Estimated by a model fitted to DFT

We ran surrogate HSE06 on the C-on-O substitution and Sc on the Al sublattice on neighbouring sites in α-Al2O3 and found that its binding energy (positive if they attract) (between neutral defects) is 0.22 eV.
When Ba on the Al sublattice directly beside one Ag atom in place of a host La atom in rhombohedral LaAlO3 is calculated with ML-estimated HSE06, the binding energy (positive if they attract) (Fermi level at the conduction band's bottom) is 0.45 eV.
When the K_i defect next to Be on the In sublattice in InGaZnO4 (P2/m) (an ordered alloy) is calculated with ML-estimated HSE06, the binding energy (positive if they attract) (Be_In(0) + K_i(+1) → Be_In–K_i(+1)) is 0.58 eV.
When Cd at a site normally held by Zr paired with Mg substituting for Zr at nearest-neighbour distance in monoclinic ZrO2 is calculated with ML-estimated HSE06, the complex binding energy, Cd_Zr(-2) + Mg_Zr(0) → Cd_Zr–Mg_Zr(-2) is 0.77 eV.
We ran ML-estimated HSE06 on Ag substituting for Mg next to substitutional Al on the Mg site in rock-salt MgO and found that its binding energy (positive if they attract) (Ag_Mg(0) + Al_Mg(+1) → Ag_Mg–Al_Mg(+1)) is 0.12 eV.
When the oxygen vacancy beside strontium substituting for gallium in β-Ga2O3 is calculated with estimated HSE06, the energy released by the reaction Sr_Ga(-1) + v_O(0) → Sr_Ga–v_O(-1) is 0.54 eV.
We ran estimated HSE06 on a C_i interstitial paired with a Ni_i interstitial in diamond cubic Si (Fd-3m) and found that its energy lowering upon pairing, C_i(0) + Ni_i(0) → C_i–Ni_i(0) is 0.88 eV.
We ran ML-estimated HSE06 on Ca on the In sublattice as a nearest neighbour of one Ga atom in an interstitial position in In0.5Ga0.5As, with In and Ga in alternate (001) planes (the real alloy is mostly random) and found that its neutral-state association energy is 1.28 eV.
When interstitial F next to interstitial Fe in wurtzite GaN is calculated with estimated HSE06, the reaction energy gain for F_i(-1) + Fe_i(+1) → F_i–Fe_i(0) is 0.95 eV.
We ran ML-estimated HSE06 on the C-on-S substitution paired with the Na_i defect at nearest-neighbour distance in 2H-MoS2 (P63/mmc) and found that its binding energy (positive if they attract) (C_S(-2) + Na_i(+1) → C_S–Na_i(-1)) is 1.45 eV.
We ran ML-predicted HSE06 on N on the O sublattice as a nearest neighbour of Cl occupying one O site in sinoite (Si2N2O) and found that its Fermi-level-dependent binding energy at the valence band's top is -0.24 eV.
When the nearest-neighbour configuration of the Y-on-C substitution and the S_C substitutional defect in 3C-SiC is calculated with ML-predicted HSE06, the binding energy in the neutral charge state is 1.49 eV.